MgGaInO₄ in P4₁22, No. 91, gallium-on-oxygen antisite (Ga_O); an ML model of the study of a defect (r2SCAN, against HSE06's band edges, with one trapped carrier's self-interaction removed) (remark: further charges may be stable); formation energy of the defect with the Fermi level at mid-gap, under growth conditions that favour it: 2.62 eV
MgBeSi₂P₄ in I4̄, No. 82, substitutional oxygen on the phosphorus site (O_P); an ML model of the study of a defect (r2SCAN, against HSE06's band edges) (remark: further charges may be stable); formation energy of the defect with the Fermi level at mid-gap, under growth conditions that favour it: 2.39 eV
Ti₃ZrS₈ in R3̄m, No. 166, sulfur-site vacancy (V_S), under the most favorable growth conditions for the defect; ML-r2SCAN+rVV10 with HSE06 band edges (remark: further charges may be stable); formation energy ΔE_f with the Fermi level at the center of the bandgap: 1.03 eV
Rb₂NbO₂(AsO₄) in P1̄, No. 2, arsenic-site vacancy (V_As), under the most favorable growth conditions for the defect; ML-r2SCAN with HSE06 band edges (remark: further charges may be stable); formation energy ΔE_f with the Fermi level at the center of the bandgap: 5.08 eV
BaScCuTe₃ in Cmcm, No. 63, copper-on-scandium antisite (Cu_Sc), under the most favorable growth conditions for the defect; ML-r2SCAN+rVV10 with HSE06 band edges (remark: further charges may be stable); formation energy ΔE_f with the Fermi level at the center of the bandgap: 0.50 eV
CaCdTe2 in Pmc21, Ca on Cd's site, in the growth that favours it most; ML-r2SCAN+rVV10 with HSE06 band edges (remark: further charges may be stable); formation energy ΔE_f with the Fermi level at the center of the bandgap: 0.42 eV
BeGeAsP in Cc, No. 9, substitutional niobium on the germanium site (Nb_Ge), under the most favorable growth conditions for the defect; ML-r2SCAN with HSE06 band edges (remark: further charges may be stable); formation energy ΔE_f with the Fermi level at the center of the bandgap: 2.56 eV
Cd₄TeSe₂S in I4̄2m, No. 121, substitutional arsenic on the tellurium site (As_Te), under the most favorable growth conditions for the defect; ML-r2SCAN+rVV10 with HSE06 band edges (remark: further charges may be stable); formation energy ΔE_f with the Fermi level at the center of the bandgap: 0.76 eV
IrAl₃O₆ in R3̄, No. 148, substitutional fluorine on the oxygen site (F_O), under the most favorable growth conditions for the defect; ML-r2SCAN with HSE06 band edges (remark: further charges may be stable); formation energy ΔE_f with the Fermi level at the center of the bandgap: 2.52 eV
MgHgZn₂Se₄ in I4̄2m, No. 121, substitutional lithium on the magnesium site (Li_Mg), under the most favorable growth conditions for the defect; ML-r2SCAN+rVV10 with HSE06 band edges (remark: further charges may be stable); formation energy ΔE_f with the Fermi level at the center of the bandgap: 0.16 eV
IrSbS in Pbca, No. 61, substitutional selenium on the sulfur site (Se_S), under the most favorable growth conditions for the defect; ML-r2SCAN with HSE06 band edges (remark: further charges may be stable); formation energy ΔE_f with the Fermi level at the center of the bandgap: 0.08 eV
ZrC₂Se₆ in P4₂/m, No. 84, interstitial lithium atom (Liᵢ), under the most favorable growth conditions for the defect; ML-r2SCAN with HSE06 band edges (remark: further charges may be stable); formation energy ΔE_f with the Fermi level at the center of the bandgap: 0.37 eV
ZnCO3 in Pnma, Zn on C's site, in the growth that favours it most; ML-r2SCAN with HSE06 band edges (remark: further charges may be stable); formation energy ΔE_f with the Fermi level at the center of the bandgap: 2.75 eV
Bi₂TeS₂ in R3̄m, No. 166, tellurium-site vacancy (V_Te), under the most favorable growth conditions for the defect; ML-r2SCAN+rVV10 with HSE06 band edges (remark: further charges may be stable); formation energy ΔE_f with the Fermi level at the center of the bandgap: 0.67 eV
TlPt₂Se₃ in P3̄m1, No. 164, substitutional fluorine on the selenium site (F_Se), under the most favorable growth conditions for the defect; ML-r2SCAN with HSE06 band edges (remark: further charges may be stable); formation energy ΔE_f with the Fermi level at the center of the bandgap: 1.55 eV
W2Si2AsP5 in P3m1, interstitial Cl, in the growth that favours it most; ML-r2SCAN+rVV10 with HSE06 band edges (remark: further charges may be stable); formation energy ΔE_f with the Fermi level at the center of the bandgap: 3.22 eV
hafnium dioxide in P2₁/c, No. 14, interstitial silver atom (Agᵢ); an ML model of the study of a defect (r2SCAN, against HSE06's band edges) (remark: further charges may be stable); formation energy of the defect with the Fermi level at mid-gap, under growth conditions that favour it: 4.75 eV
LuGaPd₂SO₈ in C2/c, No. 15, oxygen interstitial (Oᵢ), under the most favorable growth conditions for the defect; ML-r2SCAN with HSE06 band edges (remark: further charges may be stable); formation energy ΔE_f with the Fermi level at the center of the bandgap: 2.56 eV
strontium yttrate in Cmcm, No. 63, interstitial hydrogen atom (Hᵢ), under the most favorable growth conditions for the defect; ML-r2SCAN with HSE06 band edges (remark: further charges may be stable); formation energy ΔE_f with the Fermi level at the center of the bandgap: 0.17 eV
AgCuZnSnSe4 in I-4, tetragonal, Sm-on-Ag substitution, at the allowed chemical potentials that minimize its formation energy; ML-r2SCAN+rVV10 with HSE06 band edges (remark: further charges may be stable); formation energy ΔE_f with the Fermi level at the center of the bandgap: 2.30 eV
MgAl2TeS6 in C2/c, Mg on Te's site, in the growth that favours it most; ML-r2SCAN+rVV10 with HSE06 band edges (remark: further charges may be stable); formation energy ΔE_f with the Fermi level at the center of the bandgap: 0.78 eV
InAl₃As₄ in P4̄3m, No. 215, substitutional europium on the indium site (Eu_In), under the most favorable growth conditions for the defect; ML-r2SCAN with HSE06 band edges (remark: further charges may be stable); formation energy ΔE_f with the Fermi level at the center of the bandgap: 2.27 eV
Rb₆Na₆CaCd₂P₆ in Ibam, No. 72, substitutional chromium on the cadmium site (Cr_Cd), under the most favorable growth conditions for the defect; ML-r2SCAN+rVV10 with HSE06 band edges (remark: further charges may be stable); formation energy ΔE_f with the Fermi level at the center of the bandgap: 0.56 eV
dimagnesium diborate in P1̄, No. 2, substitutional beryllium on the boron site (Be_B), under the most favorable growth conditions for the defect; ML-r2SCAN with HSE06 band edges (remark: further charges may be stable); formation energy ΔE_f with the Fermi level at the center of the bandgap: 0.27 eV
Y₂MgTe₃Se in P2/c, No. 13, yttrium-site vacancy (V_Y), under the most favorable growth conditions for the defect; ML-r2SCAN+rVV10 with HSE06 band edges (remark: further charges may be stable); formation energy ΔE_f with the Fermi level at the center of the bandgap: 1.76 eV
Cu2MgGeTe4 in I-42m, F on Te's site, in the growth that favours it most; ML-r2SCAN+rVV10 with HSE06 band edges (remark: further charges may be stable); formation energy ΔE_f with the Fermi level at the center of the bandgap: 2.24 eV
Sr₂Ag₂SeSF₂ in P4mm, No. 99, substitutional nitrogen on the fluorine site (N_F); an ML model of the study of a defect (r2SCAN+rVV10, against HSE06's band edges) (remark: further charges may be stable); formation energy of the defect with the Fermi level at mid-gap, under growth conditions that favour it: 3.69 eV
ZnTe in P6422, In on Te's site; an ML model of the study of a defect (r2SCAN+rVV10, against HSE06's band edges) (remark: further charges may be stable); formation energy of the defect with the Fermi level at mid-gap, under growth conditions that favour it: 1.92 eV
Cu3In2AlTe6 in I-42d, interstitial Na; an ML model of the study of a defect (r2SCAN+rVV10, against HSE06's band edges) (remark: further charges may be stable); formation energy of the defect with the Fermi level at mid-gap, under growth conditions that favour it: 1.34 eV
Sc2Te3 in Fddd, interstitial S; an ML model of the study of a defect (r2SCAN+rVV10, against HSE06's band edges) (remark: further charges may be stable); formation energy of the defect with the Fermi level at mid-gap, under growth conditions that favour it: 1.87 eV
BiGaIr₂S₆ in P2₁/m, No. 11, substitutional tin on the bismuth site (Sn_Bi), under the most favorable growth conditions for the defect; ML-r2SCAN with HSE06 band edges (remark: further charges may be stable); formation energy ΔE_f with the Fermi level at the center of the bandgap: 0.05 eV